Task: estimate the ML-r2SCAN with HSE06's shift result for amorphous silicon magnesium oxynitride (Mg/(Si+Mg) = 0.13, N/(N+O) = 0.55) (remark: a learned potential made the glass; this method failed a lab check).
Answer: predicted Eg (Tauc) 5.07 eV

Task: estimate the ML-r2SCAN+rVV10 with HSE06 band edges result for rhombohedral Ni3Se2(01-12)/rhombohedral MgAl2Se4(0001) (remark: this method failed a lab check).
Answer: Ec − EF at the interface 1.19 eV

Task: estimate the ML-HSE06 + SOC result for the In0.1875Al0.0625Ga0.75N/GaN interface, (10−10) orientation, at the in-plane lattice constant of ZnO (remark: this method failed a lab check).
Answer: valence-band edge of the first layer above that of the second layer 0.05 eV

Q: What does ML-r2SCAN give for the interface between largely disordered Re3Y and HfO2 (remark: a learned potential made the glass; this method failed a lab check)?
A: The effective work function (EWF) is 3.60 eV.

Q: What does ML-r2SCAN give for Se solute in Ni at 600 K?
A: The Gibbs free energy of grain boundary segregation is -0.91 eV.

Q: What does ML-r2SCAN give for Cd2Ag3K in No. 63?
A: The predicted band gap Eg is 0.00 eV.

Task: estimate the ML-r2SCAN+rVV10 result for a bilayer of ScSiS3 (remark: this method failed a lab check).
Answer: W_sep 0.248 J m-2

Q: What does ML-r2SCAN give for Sc6Er6Dy9S22 in No. 149?
A: The heat of formation is -2.24 eV per atom.

Q: What does ML-r2SCAN give for a neutral Sm vacancy in SmZn2Si2 in I4/mmm (Sm-rich)?
A: The defect formation energy is 2.84 eV.

Task: estimate the ML model of a dielectric-dependent hybrid + SOC result for BiGaO3/KNbO3 on KNbO3(001) (remark: this method failed a lab check).
Answer: conduction-band edge of the second layer above that of the first layer -0.79 eV

Task: estimate the ML-r2SCAN with HSE06's shift result for amorphous zirconium hafnium tantalum oxynitride (Hf/(Zr+Hf+Ta) = 0.1, Ta/(Zr+Hf+Ta) = 0.07, N/(N+O) = 0.35) (remark: a learned potential made the glass; this method failed a lab check).
Answer: predicted Eg (Tauc) 3.28 eV

Q: What does ML-r2SCAN give for the (11-20) surface of La8AsP3Te4 in R-3m?
A: The r2SCAN-calculated adsorption energy E_ads for CO is -1.17 eV.

Q: What does ML-r2SCAN+rVV10 give for Nb2Te3 in No. 12?
A: The bare plasma frequency ωpl is 1.59 eV.

Task: estimate the ML-r2SCAN result for the (010) facet of W2BiLiSe4O13 in No. 9.
Answer: γ_surf 0.44 J m-2

Task: estimate the ML-r2SCAN+rVV10 result for Sr5P3H in No. 193 (remark: without LO-TO splitting).
Answer: ω_max(Γ) 640 cm-1

Q: What does ML-r2SCAN+U+rVV10 give for Ba3MnZnCo3F16 in P21/c?
A: The hole mass is 33 m0.

Task: estimate the ML-r2SCAN result for Ca2AgW in Amm2.
Answer: bulk modulus B0 45.9 GPa

Q: What does ML-r2SCAN give for Ca/Sr site exchange in Pt7MnY6Ca42Sr8 in No. 15 (charge: 0)?
A: The E_f (close antisite pair) is -0.03 eV.

Task: estimate the ML-r2SCAN+rVV10 result for GaBe2CuTe4 in No. 36 (remark: without LO-TO splitting).
Answer: ω_max(Γ) 489 cm-1

Q: What does ML-r2SCAN+rVV10 give for C6H3KF2O4 in No. 9 (remark: without LO-TO splitting)?
A: The ω_max(Γ) is 3095 cm-1.

Task: estimate the ML-r2SCAN result for As in dilute solid solution in Mn (manganese metal) in No. 217.
Answer: solution energy referenced to the solute's elemental chemical potential -0.68 eV

Q: What does ML-r2SCAN+rVV10 give for amorphous Hf0.86Ti0.14O2 (remark: a learned potential made the glass)?
A: The per-atom formation energy is -3.68 eV per atom.

Task: estimate the ML-r2SCAN result for the (001) facet of Zn2Cu2Ni5 in No. 2.
Answer: γ_surf 1.80 J m-2

Q: What does ML-r2SCAN give for the (001) facet of Al2Cu9Ge in No. 123?
A: The γ_surf is 1.48 J m-2.